Estimated by a model fitted to DFT

alpha-quartz SiO2 [P3221], N–Mg complex (N(i)–Mg(Si)) by ML-estimated HSE06 hybrid DFT (remark: shallow levels aren't counted) => charge-state transition level (-2/-3) referenced to the VBM 5.88 eV
C [Fd-3m], S migration by the interstitial mechanism, diamond-cubic, charge -2 by ML-estimated r2SCAN meta-GGA => migration barrier 4.03 eV